Machine-learning estimates, not calculations

- zinc blende SiGe, nearest-neighbor F_Si–La_Ge pair, ordered arrangement of the alloy atoms: ML-DFT-HSE06 binding energy for neutral defects (positive means attraction) 2.47 eV
- hexagonal germania, nearest-neighbor C_O–F_O pair: ML-estimated DFT-HSE06 binding energy for C_O⁻ + F_O⁺ ⇌ (C_O–F_O)⁰ (positive means attraction) 2.33 eV
- sinoite (disilicon dinitride oxide), nearest-neighbor Lu_Si–Se_O pair: ML-predicted DFT-HSE06 binding energy for neutral defects (positive means attraction) 1.48 eV
- bixbyite indium(III) oxide (Ia-3), nearest-neighbor F_O–Li_i pair: estimated DFT-HSE06 binding energy for neutral defects (positive means attraction) -0.35 eV
- 4H-silicon carbide (P63mc), defect pair of a Zn substitutional on C and vanadium at an interstitial site: ML-DFT-HSE06 binding energy for Zn_C²⁻ + vanadium_i⁺ ⇌ (Zn_C–vanadium_i)⁻ (positive means attraction) 1.95 eV
- alpha-quartz SiO2 (P3221), Al on Si's site next to Nb on Si's site: estimated DFT-HSE06 binding energy for Al_Si⁻ + Nb_Si⁻ ⇌ (Al_Si–Nb_Si)²⁻ (positive means attraction) -0.83 eV
- wurtzite GaN (P63mc), Ba on Ga's site next to P on Ga's site: estimated DFT-HSE06 binding energy for Ba_Ga⁻ + P_Ga²⁺ ⇌ (Ba_Ga–P_Ga)⁺ (positive means attraction) 1.46 eV
- C-type yttria, nearest-neighbor Cd_Y–S_O pair: ML-estimated DFT-HSE06 binding energy for Cd_Y⁻ + S_O⁴⁺ ⇌ (Cd_Y–S_O)³⁺ (positive means attraction) 2.87 eV